Task: estimate the ML-r2SCAN with HSE06 band edges result for a H_i center in monoclinic bismuth ruthenium selenide (BiRuSe) in P2_1/c, no. 14 (remark: further charges may be stable).
Answer: trap level Et − Ev (+1/0) 0.94 eV

Task: estimate the ML-DFT (r2SCAN) result for tetragonal F7K3Si in P4/mbm, no. 127.
Answer: electronic dielectric constant 1.95

Q: What does ML-DFT (r2SCAN) give for monoclinic rhodium tin telluride (RhSnTe) in P2_1/c, no. 14?
A: The conduction-band effective mass is 0.65 m_0.

Task: estimate the ML-DFT (r2SCAN) result for Mg in Ag at 850 K.
Answer: Gibbs energy of GB segregation -0.13 eV

Q: What does ML-r2SCAN+rVV10 give for triclinic Ba3Mg9N4Sb4 in P1, no. 1 (temperature: 300)?
A: The Tr(κL)/3 of the isotopically pure material at 300 K (BTE, r2SCAN functional) is 2.50 W m⁻¹ K⁻¹.

Task: estimate the ML-DFT (r2SCAN) result for CoHf2O5 in P63/mmc.
Answer: electronic part of the relative permittivity at the r²SCAN level 4.53

Task: estimate the ML-DFT (r2SCAN) result for triclinic Ga3H4O8Sb in P-1, no. 2.
Answer: estimated energy gap 3.60 eV

Task: estimate the ML-DFT (r2SCAN) result for the (11-23) hexagonal Pd surface in P6_3/mmc, no. 194.
Answer: E_vac − EF 5.09 eV

Task: estimate the ML-HSE06+SOC result for the In0.375Al0.0625Ga0.5625As/GaAs heterojunction (substrate: GaAs(110)) (remark: this method failed a lab check).
Answer: conduction-band edge of the second layer above that of the first layer 0.18 eV

Task: estimate the ML-DFT (r2SCAN) result for amorphous Zr47Mo41Nb12 (remark: a learned potential made the glass).
Answer: density 7.91 g/cm3

Task: estimate the ML-hybrid DFT (HSE06) result for trigonal Br6ISeTa3 in P3m1, no. 156.
Answer: estimated energy gap 1.51 eV

Task: estimate the ML-r2SCAN, quasi-harmonic to first order result for trigonal magnesium niobium oxide (Mg4Nb2O9) in P-3c1, no. 165.
Answer: αV/3 at 300 K (r2SCAN) 8.5 ppm/°C